Surrogate-model predictions

Crystal & Functional & Remark & Work of separation [J/m²] \\
\hline
CaGeN2(001) on a CaWO4(001) substrate & ML-r2SCAN+rVV10 & - & 1.93 \\
TiB2(0001) on a Ta4N5(100) substrate & ML-r2SCAN+rVV10 & - & 4.48 \\
SiC2N4(100) on a ZnSb2O6(100) substrate & ML-r2SCAN+rVV10 & - & 1.98 \\
P-3m1 Co2AlSi2(0001) on Pnma PtSi(011) & ML-r2SCAN+rVV10 & - & 2.58 \\
ScSb(100) on a Pt6Si5(001) substrate & ML-r2SCAN+rVV10 & - & 2.06 \\
Pnma Ca3SiO(001) on I-43d Th3Sb4(110) & ML-r2SCAN+rVV10 & - & 1.22 \\
FeNi3(111) on a Ta2Si(112) substrate & ML-r2SCAN+rVV10 & - & 4.63 \\
PdTe2(0001) on a CdBr2(0001) [4H polytype] substrate & ML-r2SCAN+rVV10 & this method failed a lab check: work of separation & 0.27 \\
I41md TaP(001) on R-3m TlBiTe2(01-12) & ML-r2SCAN+rVV10 & this method failed a lab check: work of separation & 2.57 \\
Si3Ge(110) [diamond structure (100)] on an As2Te3(001) substrate & ML-r2SCAN+rVV10 & - & 1.26 \\
Pt2Si(101) on a Co2FeAl(111) substrate & ML-r2SCAN+rVV10 & - & 4.21 \\
Sc3InN(110) on a MgF2(100) substrate & ML-r2SCAN+rVV10 & this method failed a lab check: work of separation & 1.06 \\
Pt3Sn(111) on MgO(110) (rock salt type) & ML-r2SCAN+rVV10 & this method failed a lab check: a work of adhesion's change between two substrates & 1.8 \\
AlTaO4(010) on a CaCN2(11-20) substrate & ML-r2SCAN+rVV10 & - & 0.86 \\
Ru5Si3(100) on a ZnCl2(110) substrate & ML-r2SCAN+rVV10 & this method failed a lab check: work of separation & 1.15 \\
LaTe(100) on a TaAs(101) substrate & ML-r2SCAN+rVV10 & - & 2.03 \\
Fd-3m ZnAl2O4(100) on F-43m InP(100) & ML-r2SCAN+rVV10 & - & 2.28 \\
YbIn(111) on a ThIr5(11-21) substrate & ML-r2SCAN+rVV10 & - & 3.45 \\
Zr2Ni(110) on an IrO2(101) substrate & ML-r2SCAN+rVV10 & - & 6.6 \\
Na(110) on an IrSi(101) substrate & ML-r2SCAN+rVV10 & - & 1.76 \\
Fe(110) on Si-ended RuSi(111) (caesium chloride type) & ML-r2SCAN+rVV10 & this method has passed no lab check, and failed one on pairs that react & 3.92 \\
Pm-3m VIr3(110) on Pna21 MgSiN2(010) & ML-r2SCAN+rVV10 & this method failed a lab check: work of separation & 2.57 \\
Os(0001) on MoN(10−11) (δ-MoN type) & ML-r2SCAN+rVV10 & this method has passed no lab check, and failed one on pairs that react & 4.61 \\
AlGaN2(100) [wurtzite (11-20)] on a Fe2O3(01-12) substrate & ML-r2SCAN+rVV10 & - & 3.49 \\